Estimates for ideal, clean interfaces

{"compound": "Th (100) with a TiAlN2 (001) [rock salt (100)] overlayer", "method": "ML-r2SCAN+rVV10", "work of separation W_sep [J m-2]": 1.9}
{"compound": "MgAg (100) with a Rh2P (110) overlayer", "method": "ML-r2SCAN+rVV10", "work of separation W_sep [J m-2]": 2.6}
{"compound": "Fd-3m TiW(110) [bcc (110)] on I-42m Cu2CdGeTe4(001)", "method": "ML-r2SCAN+rVV10", "remark": "this method failed a lab check: work of separation", "work of separation W_sep [J m-2]": 2.7}
{"compound": "I4/mmm Gd2BiO2(103) on I4/mmm Hf3Te2(001)", "method": "ML-r2SCAN+rVV10", "work of separation W_sep [J m-2]": 0.5}
{"compound": "trigonal GeO2 (10-11) with an YAg (110) overlayer", "method": "ML-r2SCAN+rVV10", "remark": "this method failed a lab check: work of separation", "work of separation W_sep [J m-2]": 3.2}
{"compound": "TmIn3 (110) with an Ir (111) overlayer", "method": "ML-r2SCAN+rVV10", "work of separation W_sep [J m-2]": 3.4}
{"compound": "BiF3 (101) with a Fe (111) overlayer", "method": "ML-r2SCAN+rVV10", "remark": "this method failed a lab check: work of separation", "work of separation W_sep [J m-2]": 1.5}
{"compound": "Cu6Sn5 (110) with a TiN (100) overlayer", "method": "ML-r2SCAN+rVV10", "work of separation W_sep [J m-2]": 1.3}
{"compound": "CuPd (110) on WO3 (−101)", "method": "ML-r2SCAN+rVV10", "remark": "this method failed a lab check: a work of adhesion's change between two substrates", "work of separation W_sep [J m-2]": 0.7}
{"compound": "Tl (10-10) with a MgPd (110) overlayer", "method": "ML-r2SCAN+rVV10", "work of separation W_sep [J m-2]": 1.4}
{"compound": "rhombohedral InSe (0001) with a RbTmO2 (0001) overlayer", "method": "ML-r2SCAN+rVV10", "work of separation W_sep [J m-2]": 0.3}
{"compound": "SrTl (110) with a Pd20Te7 (01-12) overlayer", "method": "ML-r2SCAN+rVV10", "work of separation W_sep [J m-2]": 2}
{"compound": "cubic ZnS (110) with a Sr2TiO4 (001) overlayer", "method": "ML-r2SCAN+rVV10", "work of separation W_sep [J m-2]": 0.6}
{"compound": "V3B4 (001) with a Fe4N (100) overlayer", "method": "ML-r2SCAN+rVV10", "work of separation W_sep [J m-2]": 5.4}
{"compound": "Pm-3m CoAl(110) on P4/nmm SnO(001)", "method": "ML-r2SCAN+rVV10", "remark": "this method failed a lab check: work of separation", "work of separation W_sep [J m-2]": 1.4}
{"compound": "Im-3m W(110) on R-3m CuCrO2(1-102)", "method": "ML-r2SCAN+rVV10", "remark": "this method failed a lab check: work of separation", "work of separation W_sep [J m-2]": 2.3}
{"compound": "Pt2Ge3 (100) with a Ho (0001) overlayer", "method": "ML-r2SCAN+rVV10", "work of separation W_sep [J m-2]": 4.1}
{"compound": "I4/mmm MoSi2(101) on P63/mcm Ti5Si3(10-11)", "method": "ML-r2SCAN+rVV10", "work of separation W_sep [J m-2]": 3.7}
{"compound": "Ir (111) on ScN (001)", "method": "ML-r2SCAN+rVV10", "remark": "this method failed its lab check", "work of separation W_sep [J m-2]": 2.2}
{"compound": "Pmn21 Cu2MgSiSe4(010) on I-42d AgGaS2(101)", "method": "ML-r2SCAN+rVV10", "work of separation W_sep [J m-2]": 0.4}
{"compound": "RbF (100) with an As2Te3 (100) overlayer", "method": "ML-r2SCAN+rVV10", "work of separation W_sep [J m-2]": 0.2}
{"compound": "V3Si (110) with a TiIr3 (110) overlayer", "method": "ML-r2SCAN+rVV10", "work of separation W_sep [J m-2]": 7.1}
{"compound": "Fm-3m Rb2TeCl6(110) on Fm-3m K2SnCl6(110)", "method": "ML-r2SCAN+rVV10", "work of separation W_sep [J m-2]": 0.3}
{"compound": "PdTe (0001) with a Fe3Al2Si4 (001) overlayer", "method": "ML-r2SCAN+rVV10", "work of separation W_sep [J m-2]": 3.1}